A fitted model's guesses (not first-principles results):

With ML-r2SCAN meta-GGA, we obtain for CaPt2Sb2 in P21/m a reflectance (450 nm) of 39.0 %.
With ML-r2SCAN meta-GGA, we obtain for NiW2Ge6 in Pbam an interband ε2 (0.5 eV) of 27.9.
Calculations on In2Al2BaCa in P-3m1 with ML-r2SCAN meta-GGA yield a reflectance (dip in reflectance) of 42.0 %.
Calculations on Sb2S6O21 in P-1 with ML-r2SCAN+rVV10 yield an elastic constant (C44) of 16.4 GPa.